# A fitted model's guesses for known or invented materials

Compound	Space group	System	Theory	Remark	Result
Y3Zn2In2Ge4Sb	R3m	(01-15) surface	ML-DFT-r2SCAN	-	surface energy γ 0.79 J/m^2
Zr$_{3}$NbAl$_{8}$	R3m, No. 160	-	ML-DFT-r2SCAN	-	estimated band gap E$_{g}$ 0.00 eV
Bi	C2/m	dilute Se solute	ML-r2SCAN+rVV10	-	heat of solution with respect to the pure elemental solute -0.21 eV
amorphous Cu91Zr9 oxynitride with 35% N	-	-	ML-r2SCAN+rVV10	a learned potential made the glass	Young's modulus E 76 GPa
amorphous As38Sb9S53	-	-	an ML model of a learned potential	-	mass density ρ$_{m}$ 3.35 g/cc
MgPbSO6	P312	(2-1-12) surface	ML-DFT-r2SCAN	-	surface energy γ 0.74 J/m^2
Y2ScRhTi3Zn2	Amm2	-	ML-DFT-r2SCAN	-	unscreened plasma frequency 1.79 eV
cubic LuMg(100)/sodalite-type Ca$_{4}$Al$_{6}$O$_{13}$(100) interface	-	-	ML-r2SCAN+rVV10	this method failed a lab check	work per unit area to separate the interface into two free surfaces 1.67 J/m^2